Formula	Space group	Functional	Hole density of states mass [m_e]
ordered Li1.5Cs1.5NO4	Pbcn	ML-r2SCAN	15.1
MgGa6GeAs4S5	P-1	ML-r2SCAN	1.76
NaDy(CO3)2	P-1	ML-r2SCAN	6.6
Na2HgGe2S6	Cc	ML-r2SCAN	2.57
RhAl2BO6	C2/c	ML-r2SCAN	7.6
RbKSnS3	C2/m	ML-r2SCAN+rVV10	4.7
Ag3Sc3ZrSe8	R-3m	ML-r2SCAN	0.92
C20H13Cl2N3	P-1	ML-r2SCAN+rVV10	7.4
K3I2BrF6	Fdd2	ML-r2SCAN	10.3
Rb4Ba2SiP4	Cc	ML-r2SCAN+rVV10	3.37
Li3GeTe3	P21/c	ML-r2SCAN+rVV10	1.65
C10H10TeCl2F4Mo	Cm	ML-r2SCAN+rVV10	12.5